Machine-learning estimates, not calculations

Ir(111)/Y-terminated YB2(11−21) (aluminium diboride structure) was studied in estimated r2SCAN+rVV10 (remark: this method has passed no lab check, and failed one on pairs that react), where its interface separation energy equals 3.48 J m-2.

Within estimated r2SCAN+rVV10, a Cs(111) (Im-3m)/Au(111) (Fm-3m) stack is found to have a work of separation per unit area of 1.19 J m-2.

Within estimated r2SCAN+rVV10, a SrNb4O6(001) (P4/mmm)/Ge(110) (Fd-3m) stack (remark: this method failed a lab check: work of separation) is found to have a work of separation per unit area of 1.29 J m-2.

a MoSi2(110) (I4/mmm)/Pt2Ge3(100) (Pnma) stack was studied in estimated r2SCAN+rVV10, where its work of separation per unit area equals 3.05 J m-2.

Within estimated r2SCAN+rVV10, a Ta4N5(001) (I4/m)/TaAs(001) (I4_1md) stack is found to have a work of separation per unit area of 3.54 J m-2.

Within estimated r2SCAN+rVV10, Li(110)/SnO(001) (litharge structure) (remark: this method failed a lab check: a work of adhesion's change between two substrates) is found to have an interface separation energy of 0.66 J m-2.

Within estimated r2SCAN+rVV10, a Co2Si(001) (Pnma)/Ti5Te4(110) (I4/m) stack is found to have a work of separation per unit area of 1.74 J m-2.

Within estimated r2SCAN+rVV10, a C(111) (Fd-3m)/InI(010) (Cmcm) stack is found to have a work of separation per unit area of 1.15 J m-2.

Within estimated r2SCAN+rVV10, a Zr(0001) (P6_3/mmc)/TbTe(100) (Fm-3m) stack is found to have a work of separation per unit area of 1.91 J m-2.

a V6Si5(010) (Ibam)/Ni3Sn4(20-1) (C2/m) stack was studied in estimated r2SCAN+rVV10, where its work of separation per unit area equals 2.92 J m-2.

Within estimated r2SCAN+rVV10, a HfN(100) (Fm-3m)/PdTe(10-11) (P6_3/mmc) stack is found to have a work of separation per unit area of 1.86 J m-2.

Within estimated r2SCAN+rVV10, a LiH(100) (Fm-3m)/AgCuS(010) (Cmcm) stack is found to have a work of separation per unit area of 0.35 J m-2.

a SrPd2(100) (Fd-3m)/Ti2GaC(0001) (P6_3/mmc) stack was studied in estimated r2SCAN+rVV10, where its work of separation per unit area equals 3.28 J m-2.

Within estimated r2SCAN+rVV10, RuAl(110)/MgB2(10−11) (aluminium diboride structure) (remark: this method has passed no lab check, and failed one on pairs that react) is found to have an interface separation energy of 3.57 J m-2.

Within estimated r2SCAN+rVV10, a Ti3Se4(10-10) (P6_3/m)/LaPb3(110) (Pm-3m) stack is found to have a work of separation per unit area of 1.31 J m-2.

a TiAl3(001) (I4/mmm)/CoB(210) (Pnma) stack was studied in estimated r2SCAN+rVV10, where its work of separation per unit area equals 4.46 J m-2.

Within estimated r2SCAN+rVV10, a CoSn2(101) (I4/mcm)/ZnCN2(110) (I-42d) stack (remark: this method failed a lab check: work of separation) is found to have a work of separation per unit area of 0.47 J m-2.

Within estimated r2SCAN+rVV10, a Zr5Ge3(0001) (P6_3/mcm)/Ti5Al2C3(0001) (R-3m) stack is found to have a work of separation per unit area of 3.72 J m-2.

a RbSmS2(10-14) (R-3m)/P2O5(100) (Pnma) stack was studied in estimated r2SCAN+rVV10, where its work of separation per unit area equals 0.32 J m-2.

Within estimated r2SCAN+rVV10, a Cu3Al(021) (Pmmn)/Cu3Ge(001) (Pmmn) stack is found to have a work of separation per unit area of 3.11 J m-2.

Within estimated r2SCAN+rVV10, a Pd3Sn(111) (Pm-3m)/Ti3Al(0001) (P6_3/mmc) stack is found to have a work of separation per unit area of 4.32 J m-2.

Mg(0001)/KCl(001) (rock salt structure) was studied in estimated r2SCAN+rVV10 (remark: this method failed a lab check: a work of adhesion's change between two substrates), where its interface separation energy equals 0.2 J m-2.

Within estimated r2SCAN+rVV10, a NiSb2(101) (Pnnm)/CaTe(100) (Fm-3m) stack (remark: this method failed a lab check: work of separation) is found to have a work of separation per unit area of 0.54 J m-2.

Within estimated r2SCAN+rVV10, Fm-3m ScB12(110) on Pm-3m YZn(100) is found to have a work of separation per unit area of 4.09 J m-2.